Estimates, from a fitted model

For each compound: ML-estimated band gap [eV]; ML-estimated melting temperature T_m [K]; ML-estimated Debye temperature θ_D [K]; ML-estimated high-frequency dielectric constant; ML-estimated thermal conductivity [W/mK]
Rb2Si3HgSe8 2.41, 900, 160, 5.1, 0.53
Ba3Bi2Te0.8S0.2O9 2.42, 1500, 290, 4.9, 1.0
Li3MnO3 2.04, 1400, 600, 3.8, 3.4
La4C2S3O7 3.57, 1600, 330, 4.4, 2.4
Ba4In0.8Bi0.2AgSe6 1.98, 1400, 200, 6.2, 0.53
ZnC2(SO)2 3.41, 630, 260, 3.6, 2.2
Ba2CrAg9MoO9 1.46, 1300, 220, 5.8, 0.74
Cu2Si3O8 3.45, 1400, 510, 2.8, 6.2
Sr2PrTaO6 4.38, 2600, 390, 4.1, 1.8
SrMnGe2O5.9S0.1 3.30, 1500, 400, 3.3, 2.6
NaSm(AsO3)2 4.25, 1200, 350, 3.3, 1.5
SrHf0.57Ti0.43O3 3.56, 2700, 480, 4.5, 4.4
cubic Cd0.9Mg0.1Te (space group F-43m, no. 216) 1.70, 1200, 160, 7.0, 2.2
CaAlO3 4.96, 1900, 700, 3.7, 6.9
CTeAgClO 2.70, 560, 130, 4.3, 0.74
La2Mn4CoO12 1.18, 1700, 470, 6.0, 2.7